Output of a DFT surrogate for known or invented materials (not simulated directly):

Cu₃Ga₂Pt₃ (Immm) by ML-r2SCAN meta-GGA => energy of formation -0.36 eV/atom
Rb3Li3TeSeF2 (P4/nmm) by ML-r2SCAN+rVV10 => energy of formation -2.05 eV/atom
Nd₄Y₂Ge₃Te₂Se (P4₂/mmc) by ML-r2SCAN+rVV10 => energy of formation -1.49 eV/atom
Sr2MgAg7 (P-4m2) by ML-r2SCAN meta-GGA => energy of formation -0.17 eV/atom
LaTi₁₇Ag₁₁Au₁₀ (Pm-3) by ML-r2SCAN meta-GGA => energy of formation -0.25 eV/atom
Be₂Tl₄Sn₂SF₁₈ (P1) by ML-r2SCAN meta-GGA => energy of formation -2.55 eV/atom
WO(P₂O₇) (Pnma) by ML-r2SCAN+rVV10 => energy of formation -2.31 eV/atom
Ag₂Cu₂MgSrSi₂Te₈ (P1) by ML-r2SCAN+rVV10 => energy of formation -0.42 eV/atom
Ca₂MgPd₃ (R-3m) by ML-DFT-LDA => energy of formation -0.69 eV/atom
InSn₂Se₄ (R-3m) by ML-r2SCAN meta-GGA => energy of formation -0.48 eV/atom
Li3Y4Mg29 (P3m1) by ML-r2SCAN meta-GGA => energy of formation -0.04 eV/atom
C₂H₅CuINS (P31c) by ML-r2SCAN+rVV10 => energy of formation -0.15 eV/atom